Output of a DFT surrogate for possibly hypothetical materials.

With ML-r2SCAN meta-GGA, we obtain for Ca2Ni2In (Immm) an enthalpy of formation of -0.25 eV per atom.

Calculations on BaCaNaF5 (Pmmn) with ML-r2SCAN meta-GGA yield an estimated E_gap of 7.37 eV.

Calculations on Li4IrRuO5 (P-1) with ML-r2SCAN meta-GGA yield a shear modulus of 71 GPa.

Calculations on melt-quenched amorphous As37S29Sb24Ge10 with an ML model of a learned potential yield a ρ of 4.45 g/cc.

With ML-r2SCAN meta-GGA, we obtain for potassium fluoroselenite (Pnma) an enthalpy of formation of -1.65 eV per atom.

Calculations on a substitutional sodium impurity at the barium site in barium indium oxide (Ima2) with ML-r2SCAN with HSE06 band edges (remark: further charges may be stable) yield a (0/-1) CTL above the VBM of 0.27 eV.

With ML-HSE06 with spin–orbit coupling, we obtain for ZnSe0.3125Te0.6875/Al0.875Ga0.125Sb on GaAs(001) (remark: this method failed a lab check) a barrier height for electrons going from the first layer to the second layer of -0.40 eV.

With ML-r2SCAN+rVV10 with HSE06 band edges, we obtain for TiS3(001) (P21/m) grown on BaSnO3(100) (Pm-3m), coincidence cell 3 a barrier height for holes going from the film to the substrate of 0.44 eV.

With ML-r2SCAN meta-GGA, we obtain for K2UW2O10 (Pnma) an ion-clamped dielectric constant of 3.82.

Calculations on NiCu2InTe6 (C2/c) with ML-r2SCAN+U yield an unscreened plasma frequency of 2.41 eV.

Calculations on YSc2 (10-1) (P-1) with ML-r2SCAN meta-GGA yield a work function φ of 3.11 eV.

With ML-r2SCAN meta-GGA, we obtain for crystalline Zr3Sn on HfO2 (remark: a learned potential made the glass) an unrelaxed W_sep of 3.30 J m⁻².

With ML-r2SCAN meta-GGA, we obtain for Sr8Pd5Pt (I-4) a shear modulus of 16.4 GPa.

With ML-r2SCAN+U, we obtain for TiSbO2(CO3) (P21/m) an estimated E_gap of 1.74 eV.

Calculations on Cr(111) (Im-3m)/ZnS(110) (F-43m) with ML-r2SCAN+rVV10 with HSE06 band edges (remark: this method failed a lab check) yield an n-type barrier height of 1.09 eV.

With ML-RPBE, we obtain for ErRhSb (11-21) (P-62m) a DFT-RPBE adsorption energy E_ads of H of -0.46 eV.

With ML-r2SCAN meta-GGA, we obtain for Ge4Nb2O (Fd-3m) a K0 of 130 GPa.

With ML-r2SCAN meta-GGA, we obtain for amorphous Si46Zn40Ga14 oxide (remark: a learned potential made the glass) an ε(0) of 7.6.

Calculations on NiSi(001) (Pnma) on a LaGaO3(110) (Pnma) substrate, coincidence cell 3 with ML-r2SCAN+rVV10 (remark: this method failed a lab check) yield an ideal work of separation (W_sep) of 1.94 J m⁻².

Calculations on a substitutional silicon impurity at the gallium site in InGaP2 (R3m) with ML-HSE06 hybrid DFT (remark: further charges may be stable) yield a (0/-1) CTL above the VBM of 1.73 eV.

With ML-r2SCAN+rVV10, we obtain for K4BaY6S12 (10-1) (C2/m) (from the bulk band edges) an E_vac − E_VBM of 5.15 eV.

With ML-r2SCAN meta-GGA, we obtain for SbMg2ScO6 (R3) an estimated E_gap of 4.43 eV.

Calculations on amorphous Sc0.8Si0.2O1.6 on Ga2AsP with ML-r2SCAN with hybrid band edges (remark: a learned potential made the glass; this method failed a lab check) yield an electron injection barrier of 1.96 eV.

With ML-r2SCAN+rVV10, we obtain for monolayer SnS supported on Ir(110) an unrelaxed work of adhesion of 3.60 J m⁻².

Calculations on a sulfur vacancy defect in Li2ZnS2 (P42/nmc) with ML-DD-RSH-CAM (remark: further charges may be stable) yield a (+1/0) CTL above the VBM of 2.50 eV.

Calculations on the Ta–U antisite pair in UTa3O10 (Fddd) (charge: 0) with ML-r2SCAN meta-GGA yield a site-exchange energy for two neighboring atoms of 1.23 eV.

Calculations on the Ag(001)/bixbyite-structured Sc2O3(110) interface with ML-r2SCAN+rVV10 (remark: this method failed a lab check) yield a separation work of 0.85 J m⁻².

With ML-r2SCAN meta-GGA, we obtain for the Cr3Ge/c-BN(001) interface a specific interfacial energy of 4.40 J m⁻².

With ML-RPBE, we obtain for AlS2 (0001) (P-3m1) a DFT-RPBE adsorption energy E_ads of O of 1.99 eV.

Calculations on CaZrWO6 (P-31c) with ML-r2SCAN meta-GGA yield an effective mass of electrons of 3.3 m₀.

With ML-r2SCAN meta-GGA, we obtain for melt-quenched amorphous SiO2-SnO2 (50 mol% SnO2, balance SiO2) (remark: a learned potential made the glass) an estimated Eg including tail states of 3.23 eV.

Calculations on lead disulfide (Pbcn) with ML-r2SCAN meta-GGA yield a mean linear CTE at 300 K of 15.7 ppm/K.